Surrogate-model predictions

Crystal	Theory	Remark	Work of separation [J/m^2]
Fm-3m Ni(100) on top of Pm-3m RbCaF3(100)	ML-r2SCAN+rVV10	this method failed a lab check: work of separation	0.6